# ML estimates for possibly hypothetical materials (not calculations)

Calculations on Sb6As4S15 (space group No. 166) with ML-r2SCAN+rVV10 yield an estimated aV (lowest direct gap) of 1.92 eV.
Calculations on SrCu2SiSe4 (space group No. 23) with ML-DFT-r2SCAN yield an estimated aV (lowest direct gap) of 4.28 eV.
With ML-r2SCAN+rVV10, we obtain for Ag2CdGeO4 (space group No. 121) an estimated aV (lowest direct gap) of -0.22 eV.
With ML-r2SCAN+rVV10, we obtain for W14H18Br2I2N2 (space group No. 2) an estimated aV (lowest direct gap) of 0.60 eV.